formula & symmetry & functional & strongest infrared line wavenumber [cm⁻¹] \\
\hline
monoclinic Mg$_2$P$_2$Se$_6$ & C2/m & ML-r²SCAN+rVV10 and r²SCAN & 420 \\
Ag3NbO2S2 & Cmm2 & ML-r²SCAN+rVV10 and r²SCAN & 741 \\
rhombohedral BiO$_3$Sr & R$\bar{3}$ & ML-r2SCAN & 330 \\
trigonal CoI$_2$O$_6$ & P$\bar{3}$1m & ML-r²SCAN+U and HSE06 & 567 \\
cubic CoO$_4$Sb$_2$ & Fd$\bar{3}$m & ML-PBEsol+U & 404 \\
rhombohedral CdGa$_2$Se$_2$ & R$\bar{3}$m & ML-r2SCAN & 165 \\
triclinic BNa$_3$O$_8$P$_2$ & P$\bar{1}$ & ML-r2SCAN & 1075 \\
SrMnBP2O8(OH)2 & C2/c & ML-r²SCAN+U and HSE06 & 2586 \\
tetragonal OS$_4$Sr$_5$ & I$\bar{4}$m2 & ML-r2SCAN & 184 \\
triclinic C$_6$H$_2$KN$_3$O$_7$ & P1 & ML-PBEsol+U & 2144 \\
LaCrO4F & C2/m & ML-r2SCAN & 860 \\
monoclinic Bi$_7$O$_{44}$TiY$_{21}$ & P2$_1$ & ML-r2SCAN & 313 \\
rhombohedral O$_{12}$WY$_6$ & R$\bar{3}$ & ML-r2SCAN & 345 \\
AuCuS2 & C2221 & ML-r²SCAN+rVV10 and r²SCAN & 344 \\
orthorhombic BaCa$_3$O$_{12}$Zn$_8$ & Immm & ML-r2SCAN & 257 \\
tetragonal BaK$_2$Se$_2$ & I4/mmm & ML-r2SCAN & 112 \\
La4Ti3O12 & P21/c & ML-r2SCAN & 220 \\
orthorhombic Hf$_3$In$_3$S$_{15}$Sc$_2$Y & Pmn2$_1$ & ML-r²SCAN+rVV10 and r²SCAN & 201 \\
orthorhombic AsBa$_4$F$_4$P$_3$Se$_4$ & Cmme & ML-r2SCAN & 300 \\
orthorhombic Ag$_2$GeS$_2$Te & Imm2 & ML-r²SCAN+rVV10 and r²SCAN & 379 \\
monoclinic Cl$_4$CoF$_2$K$_2$ & C2/m & ML-r²SCAN+U+rVV10 and HSE06 & 551 \\
rhombohedral CeO$_6$Sc$_2$V & R3 & ML-PBEsol+U & 361 \\
triclinic O$_9$RaSi$_3$Sr$_2$ & P$\bar{1}$ & ML-r2SCAN & 957 \\
Pb2NiF6 & P42/ncm & ML-r²SCAN+U and HSE06 & 261 \\